Output of a DFT surrogate for known or invented materials (not simulated directly)

We ran ML-r²SCAN on Ga4Ba5 (No. 87) and found that its estimated energy gap is 0.00 eV.